These calculated values have been blurred a little, so none is exact

crystal; symmetry; system; method; remark; result
β-SiC; -; vacant Si site beside P replacing a Si atom; approximate HSE06; P_Si–v_Si can rearrange into a lower defect; transition level above valence band (0/-1) 2.01 eV
wurtzite GaN; P63mc; Mn_Ga-F_i pair; approximate HSE06; "Mn_Ga–F_i can rearrange into a lower defect; F_i can rearrange into a lower defect"; charge-conserving binding energy for Mn_Ga(+1) + F_i(0) → Mn_Ga–F_i(+1) 1.25 eV
baddeleyite (ZrO2); -; nearest-neighbour pair of substitutional Ga on the Zr site and F on the O sublattice; approximate HSE06; -; binding energy (positive if they attract) (between neutral defects) 4.28 eV
polar orthorhombic HfO2; -; Pd on interstitial sites [+2]; approximate r2SCAN; -; migration barrier (along [0 0 1]) 2.11 eV